Machine-learning estimates, not calculations

A substitutional C atom paired with a substitutional vanadium atom in diamond cubic silicon (Fd-3m) was studied in ML-estimated HSE06, where its E_b for (C_Si-vanadium_Si)¹⁻ from C_Si⁰ + vanadium_Si¹⁻ (positive means attraction) equals 0.63 eV.
Within estimated HSE06, As on O's site next to Si on Ga's site in β-Ga2O3 is found to have a binding energy (positive if they attract) (between neutral defects) of 1.99 eV.
Within surrogate DFT-HSE06, vanadium (V, which isn't a vacancy) on Si's site next to interstitial Cu in 4H-SiC (P63mc) is found to have a binding energy of the complex (neutral pair from neutral constituents, > 0 is attractive) of 2.05 eV.
Nb replacing a Si atom next to a F interstitial in α-quartz SiO2 (P3221) was studied in surrogate HSE06 (remark: shallow levels aren't counted), where its E(-1/-2) − E_VBM equals 6.96 eV.